Task: estimate the ML-DFT-r2SCAN result for Al2In2PSe3 (Pm-3m).
Answer: ε2^inter(1.5 eV) 2.79

Q: What does ML-r²SCAN+rVV10 give for TlMo3Se3 (P63/m)?
A: The ε2^inter(1.5 eV) is 2.16.

Task: estimate the ML-DFT-r2SCAN result for YCoZnSi2 (I-4m2, no. 119).
Answer: ε2^inter(1.5 eV) 20.8

Task: estimate the ML-DFT-r2SCAN result for Sc3RuAg2 (Cmmm, no. 65).
Answer: ε2^inter(1.5 eV) 14.7

Q: What does ML-DFT-r2SCAN give for Mg2AuZn3 (R-3m, no. 166)?
A: The ε2^inter(1.5 eV) is 40.5.

Q: What does ML-DFT-r2SCAN give for SrCuY2 (Cmcm, no. 63)?
A: The ε2^inter(1.5 eV) is 18.2.

Q: What does ML-DFT-r2SCAN give for NiGa3 (Cmcm)?
A: The ε2^inter(1.5 eV) is 41.2.

Q: What does ML-DFT-r2SCAN give for AcRhSi3 (Cmmm, no. 65)?
A: The ε2^inter(1.5 eV) is 15.9.

Q: What does ML-DFT-r2SCAN give for Ca2Ta5O9 (P4/mmm)?
A: The ε2^inter(1.5 eV) is 5.75.

Q: What does ML-DFT-r2SCAN give for Pb8Zr7NbO24 (Pm-3m, no. 221)?
A: The ε2^inter(1.5 eV) is 0.347.

Q: What does ML-DFT-r2SCAN give for Ca2IrAg3Ga4 (P-4m2, no. 115)?
A: The ε2^inter(1.5 eV) is 22.6.

Task: estimate the ML-DFT-r2SCAN result for ZnGa3Al3 (P63/m).
Answer: ε2^inter(1.5 eV) 27.1